compound; space group; case; method; VBM depth below vacuum [eV]
radium magnesium fluoride (RaMgF4); No. 63; (010) slab; ML-r²SCAN+rVV10; 8.46